## LaSi2 (No. 164)
ML-DFT-r2SCAN results
Debye sound velocity v_D: 3.2 km s⁻¹